* Ba2ZrSiB4Pt10 (space group I4/mmm, #139): ML-r²SCAN plasma frequency ωp 3.57 eV
* MnPdPtIn (space group F-43m, #216): ML-r²SCAN plasma frequency ωp 6.93 eV
* MnAgCu2F8 (space group I-4, #82): ML-r2SCAN+U plasma frequency ωp 0.69 eV
* La6Ag5Ga (space group Immm, #71): ML-r²SCAN plasma frequency ωp 3.17 eV
* TiInAu9 (space group Cmmm, #65): ML-r²SCAN plasma frequency ωp 4.11 eV
* YFeGa4 (space group Cmcm, #63): ML-r²SCAN plasma frequency ωp 3.24 eV
* Ba4CaGe6SbIr8 (space group Cmcm, #63): ML-r²SCAN plasma frequency ωp 2.42 eV
* LuTa16Fe12P14 (space group Cm, #8): ML-r²SCAN plasma frequency ωp 1.39 eV
* Y2ErSn2Pt8 (space group C2/m): ML-r²SCAN plasma frequency ωp 3.25 eV
* GdIr4B4 (space group P42/nmc): ML-r²SCAN plasma frequency ωp 3.40 eV
* Mn2Zn3Ni9Te3S12 (space group P321): ML-r2SCAN+rVV10 plasma frequency ωp 1.53 eV
* Np3TiAl7Pd15Au2 (space group R-3m, #166): ML-r²SCAN plasma frequency ωp 2.73 eV
* BaY3Al7As (space group I4/mmm, #139): ML-r²SCAN plasma frequency ωp 3.03 eV
* CaPd2Bi (space group Pmmn, #59): ML-r²SCAN plasma frequency ωp 3.78 eV
* SrLa2Au6 (space group P6/mmm, #191): ML-r²SCAN plasma frequency ωp 4.38 eV
* YCo2Si2 (space group C2/m, #12): ML-r²SCAN plasma frequency ωp 3.34 eV
* Ca2Ni4GaGe (space group Amm2, #38): ML-r²SCAN plasma frequency ωp 3.86 eV
* Sc4Ni2BiAs2 (space group P3m1, #156): ML-r²SCAN plasma frequency ωp 2.56 eV
* Sr2ZrPd3P4 (space group P-4m2): ML-r²SCAN plasma frequency ωp 3.15 eV
* Mg4RhAu2 (space group R-3m, #166): ML-r²SCAN plasma frequency ωp 5.06 eV
* CaNi4In6 (space group I-42m, #121): ML-r²SCAN plasma frequency ωp 2.58 eV
* YHf6Pd6 (space group Pm, #6): ML-r²SCAN plasma frequency ωp 2.45 eV
* Mg2Pt2Ga (space group Immm, #71): ML-r²SCAN plasma frequency ωp 6.43 eV
* YPdPtAu (space group Pmmm, #47): ML-r²SCAN plasma frequency ωp 3.26 eV
* Sr2Zn2As (space group Cmmm): ML-r²SCAN plasma frequency ωp 3.68 eV
* Tb5Sc5Al2In2Bi2 (space group Amm2): ML-r²SCAN plasma frequency ωp 1.59 eV
* HfCo6Al (space group P4/mmm, #123): ML-r²SCAN plasma frequency ωp 3.87 eV
* AgAl2 (space group I4/mcm): ML-r²SCAN plasma frequency ωp 8.52 eV
* La2Al7CuAg2Pd4 (space group Fm-3m, #225): ML-r²SCAN plasma frequency ωp 4.50 eV
* Sr3Co5Sn2Pd6 (space group Immm, #71): ML-r²SCAN plasma frequency ωp 2.89 eV
* YHf4Zr3Sc3As4 (space group R-3m): ML-r²SCAN plasma frequency ωp 2.60 eV
* MgRhIrSn (space group F-43m, #216): ML-r²SCAN plasma frequency ωp 4.58 eV